Machine-learning estimates, not calculations

Within ML-estimated r²SCAN+rVV10, cubic La2O3(110) covered by rhombohedral BiFeO3(11-20) is found to have a work of separation of 1.65 J/m².

cubic CaF2(111) covered by cubic FeNi3(111) was studied in ML-estimated r²SCAN+rVV10 (remark: this method failed a lab check: work of separation), where its work of separation equals 0.6 J/m².